Machine-learning estimates, not calculations

We ran ML-predicted r2SCAN on the +4 state of Sn_i in YF3 (orthorhombic) and found that its rate-limiting migration barrier is 2.18 eV. When Zn_int(0) in β-Ga2O3 is calculated with surrogate HSE06, the energy barrier for diffusion (excluding formation) is 0.44 eV. When Te in interstitial configuration [+2] in bulk 2H-MoS2 is calculated with ML-HSE06, the energy barrier for diffusion (excluding formation) is 1.44 eV. When Sn atom at an interstitial site carrying total charge +2 in AlAs (F-43m) (zinc-blende) is calculated with ML-predicted HSE06, the rate-limiting migration barrier is 1.47 eV. When N_int [-3] in monoclinic HfO2 is calculated with estimated r2SCAN, the energy barrier for diffusion (excluding formation) is 2.29 eV. When the +2 state of Ta_Si–V_Si pair in SiC (F-43m) (3C) is calculated with estimated r2SCAN, the migration barrier is 5.8 eV. When interstitial Sb [-1] in Si3N4 (β-phase) is calculated with ML-predicted r2SCAN, the migration barrier is 0.34 eV. When the interstitial K atom, q = +1 in CaF2 (fluorite-type) is calculated with ML-estimated HSE06, the diffusion barrier is 1.98 eV. When interstitial Ta atoms with charge +4 in crystalline InGaZnO4, with Ga and Zn ordered in rows is calculated with ML-r2SCAN, the migration enthalpy is 1.43 eV. We ran ML-predicted HSE06 on vacancy-mediated Ta_Ga (V_Ga partner) carrying total charge -1 in zinc-blende GaAs and found that its migration barrier is 2.08 eV. When lithium hopping via vacancies in AlN (P63mc) (wurtzite, on Al's site, paired with a vacancy of Al, charge -5) is calculated with ML-r2SCAN, the long-range migration barrier is 2.17 eV. When vacancy-assisted N on Si sites (with V_Si) in charge state +1 in Si (Fd-3m) (diamond-cubic) is calculated with ML-predicted r2SCAN, the rate-limiting migration barrier is 2.77 eV. We ran ML-predicted HSE06 on Ta_Ga bound to a nearest-neighbour Ga vacancy with charge -1 in GaN (P63mc) (wurtzite) and found that its migration barrier is 2.78 eV. When Sr migration by the vacancy mechanism in In2O3 (Ia-3) (bixbyite, on In's site, paired with a vacancy of In, charge -4) is calculated with ML-predicted r2SCAN, the migration barrier is 2.25 eV. We ran ML-HSE on vanadium hopping between interstitial positions in Al5Y3O12 (No. 230) (garnet, q = +3) and found that its migration barrier is 1.16 eV. We ran surrogate r2SCAN on diffusing Al interstitials, q = -1 in orthorhombic Si2N2O and found that its diffusion barrier is 1.31 eV. When the S interstitial in the -2 charge state in GaSb (zinc-blende) is calculated with surrogate HSE06, the long-range migration barrier is 1.19 eV. We ran ML-HSE06 on the 0 state of Se in interstitial configuration in CdTe (F-43m) (zinc-blende) and found that its rate-limiting migration barrier is 0.68 eV. When the interstitial Ge atom with charge +4 in ZrO2 (tetragonal) is calculated with surrogate r2SCAN, the activation energy for migration is 2.44 eV. We ran ML-estimated r2SCAN on interstitial Ge in the -2 charge state in ZnS (zinc-blende) and found that its migration barrier is 1.05 eV. When Ca on Rh moving with a neighbouring V_Rh in fcc Rh is calculated with surrogate r2SCAN, the activation energy for migration is 2.01 eV. We ran surrogate r2SCAN on F substituting P and migrating via a P vacancy carrying total charge +3 in GaP (F-43m) (zinc-blende) and found that its diffusion barrier is 2.37 eV. When Mn_i with charge +1 in InP (zinc-blende) is calculated with surrogate r2SCAN, the hopping barrier for long-range diffusion is 0.66 eV. We ran ML-predicted HSE06 on Fe_i carrying total charge +2 in LaAlO3 (R-3c) (rhombohedral) and found that its long-range migration barrier is 2.1 eV. When interstitial N atoms in the +1 charge state in HfSiO4 (I41/amd) (zircon-type) is calculated with estimated r2SCAN, the migration barrier is 1.83 eV. We ran surrogate r2SCAN on the -2 state of the Ba_Zn–V_Zn complex in wurtzite ZnO and found that its migration barrier is 1.57 eV. We ran estimated r2SCAN on the interstitial Cr atom in charge state +1 in litharge-type SnO and found that its migration barrier is 0.63 eV. When As migration by the vacancy mechanism in ZrSiO4 (I41/amd) (zircon-type, on O's site, paired with a vacancy of O, charge -1) is calculated with ML-estimated r2SCAN, the kinetic barrier to long-range diffusion is 3.78 eV. When As_Mo + V_Mo complex in Mo (bcc) is calculated with ML-predicted r2SCAN, the rate-limiting migration barrier is 1.54 eV. We ran ML-r2SCAN on vacancy-mediated Mg_C (V_C partner) in TaC (rock-salt) and found that its migration barrier is 3.99 eV. When mobile interstitial Te in the 0 charge state in Ge (diamond-cubic) is calculated with surrogate r2SCAN, the migration barrier is 1.3 eV. We ran surrogate r2SCAN on As interstitial in charge state +1 in LiTaO3 (R3c) (rhombohedral) and found that its long-range migration barrier is 0.96 eV.